# Machine-learning estimates (not calculations)

| Compound | Theory | Remark | Threshold voltage shift [V] |
|---|---|---|---|
| amorphous SiO2/HfO2 stack with an oxide layer whose cations are 75% calcium and 25% neodymium | ML-r2SCAN | a learned potential made the glass; this method failed a lab check; the HfO2 is largely crystalline | -0.815 |
| amorphous SiO2/HfO2 stack with an oxide layer whose cations are 75% terbium and 25% actinium | ML-r2SCAN | a learned potential made the glass; this method failed a lab check; the HfO2 is largely crystalline | -0.466 |
| amorphous SiO2/HfO2 stack with an oxide layer whose cations are 75% phosphorus and 25% samarium | ML-r2SCAN | a learned potential made the glass; this method failed a lab check; the HfO2 is largely crystalline | -0.457 |
| amorphous SiO2/HfO2 stack with an oxide layer whose cations are 75% vanadium and 25% tellurium | ML-r2SCAN | a learned potential made the glass; this method failed a lab check; the HfO2 is largely crystalline | -0.474 |
| amorphous SiO2/HfO2 stack with an oxide layer whose cations are 75% tantalum and 25% aluminum | ML-r2SCAN | a learned potential made the glass; this method failed a lab check; the HfO2 is largely crystalline | -0.032 |
| amorphous SiO2/HfO2 stack with an oxide layer whose cations are 50% gadolinium and 50% vanadium | ML-r2SCAN | a learned potential made the glass; this method failed a lab check; the HfO2 is largely crystalline | -0.259 |
| amorphous SiO2/HfO2 stack with an oxide layer whose cations are 75% rubidium and 25% ytterbium | ML-r2SCAN | a learned potential made the glass; this method failed a lab check; the HfO2 is largely crystalline | -1.751 |
| amorphous SiO2/HfO2 stack with an oxide layer whose cations are 75% calcium and 25% polonium | ML-r2SCAN | a learned potential made the glass; this method failed a lab check; the HfO2 is largely crystalline | -0.982 |
| amorphous SiO2/HfO2 with an oxide layer of Gd | ML-r2SCAN | a learned potential made the glass; this method failed a lab check; the HfO2 is largely crystalline | -0.446 |
| amorphous SiO2/HfO2 stack with an oxide layer whose cations are 50% technetium and 50% cesium | ML-r2SCAN | a learned potential made the glass; this method failed a lab check; the HfO2 is largely crystalline | -1.190 |
| amorphous SiO2/HfO2 stack with an oxide layer whose cations are 50% boron and 50% indium | ML-r2SCAN | a learned potential made the glass; this method failed a lab check; the HfO2 is largely crystalline | -0.122 |
| amorphous SiO2/HfO2 stack with an oxide layer whose cations are 75% carbon and 25% magnesium | ML-r2SCAN | a learned potential made the glass; this method failed a lab check; the HfO2 is largely crystalline | -0.544 |
| amorphous SiO2/HfO2 stack with an oxide layer whose cations are 75% zirconium and 25% samarium | ML-r2SCAN | a learned potential made the glass; this method failed a lab check; the HfO2 is largely crystalline | -0.192 |
| amorphous SiO2/HfO2 stack with an oxide layer whose cations are 75% germanium and 25% neodymium | ML-r2SCAN | a learned potential made the glass; this method failed a lab check; the HfO2 is largely crystalline | -0.201 |
| amorphous SiO2/HfO2 with an oxide layer of 75% Pd and 25% V | ML-r2SCAN | a learned potential made the glass; this method failed a lab check; the HfO2 is largely crystalline | -0.388 |
| amorphous SiO2/HfO2 stack with an oxide layer whose cations are 75% boron and 25% titanium | ML-r2SCAN | a learned potential made the glass; this method failed a lab check; the HfO2 is largely crystalline | -0.097 |